Predictions of a model fitted to DFT for possibly hypothetical materials (not first-principles results)

Compound; Symmetry; Case; Functional; Surface energy per unit area [J m⁻²]
Mg9Zr3V2Cd12W14; Immm; (121) face; ML-r2SCAN+rVV10; 1.68
MnNi4Ga; Pmm2; (001) surface; ML-DFT (r2SCAN); 1.93
ZnCd3WS6; Cm; (010) face; ML-r2SCAN+rVV10; 0.57
Zr6O2As; Pnnm; (010) surface; ML-DFT (r2SCAN); 1.71